film of MgCu2(110) on InGaN2(110) [wurtzite (10-10)], fit 4 by ML-r²SCAN+rVV10 with HSE06 band edges (remark: this method failed a lab check) => electron injection barrier 0.0 eV
film of W2B(101) on BaMg2Sb2(0001) by ML-r²SCAN+rVV10 with HSE06 band edges (remark: this method failed a lab check) => electron injection barrier 0.3 eV
film of TaO2(101) on SiO2(001) [P41212] by ML-r²SCAN+rVV10 with HSE06 band edges (remark: this method failed a lab check) => electron injection barrier 2.8 eV
film of Ni3Si(110) on Sc2O2S(0001) by ML-r²SCAN+rVV10 with HSE06 band edges (remark: this method failed a lab check) => electron injection barrier 1.2 eV